Formula & Theory & Remark & Work of separation (WoS) [J m⁻²] \\
\hline
tetragonal Cu$_2$WS$_4$(001) with a hexagonal Zn(0001) overlayer, coincidence cell 2 & ML-r2SCAN+rVV10 & this method failed a lab check & 0.39 \\
P-3m1 CaCd2As2(10-11) on Fm-3m PbSe(100) & ML-r2SCAN+rVV10 & this method failed a lab check & 0.66 \\
F-43m SiC(110) on P61 In2Se3(10-10) & ML-r2SCAN+rVV10 & this method failed a lab check & 1.20 \\
cubic SiC$_2$N$_4$(110) with a β-TeO$_3$(01$\bar{1}$2) overlayer & ML-r2SCAN+rVV10 & this method failed a lab check & 1.35 \\
cubic AgSbF$_6$(100) with a half-Heusler HoAuSn(110) overlayer & ML-r2SCAN+rVV10 & this method failed a lab check & 2.36 \\
P4/mbm Ta3B2(100) on Pnma LaAsTe(100) & ML-r2SCAN+rVV10 & this method failed a lab check & 2.24 \\
Fd-3m C(111) on Pm-3m BaSnO3(100) & ML-r2SCAN+rVV10 & this method failed a lab check & 2.89 \\
P63/mmc Hf2S(0001) on R-3m RbErO2(10-14) & ML-r2SCAN+rVV10 & this method failed a lab check & 1.36 \\
orthorhombic BiTi$_8$O$_7$(010) with an orthorhombic GeSe(100) overlayer & ML-r2SCAN+rVV10 & this method failed a lab check & 0.96 \\
cuprite Cu$_2$O(110) with a tetragonal Nb$_5$Se$_4$(100) overlayer, coincidence cell 2 & ML-r2SCAN+rVV10 & this method failed a lab check & 0.96 \\
rhombohedral Bi$_2$Se$_3$(0001) with a C15 ScNi$_2$(111) overlayer & ML-r2SCAN+rVV10 & this method failed a lab check & 2.50 \\
rhombohedral GeTe(11$\bar{2}$0) with a tetragonal MgF$_2$(100) overlayer, coincidence cell 2 & ML-r2SCAN+rVV10 & this method failed a lab check & 0.20 \\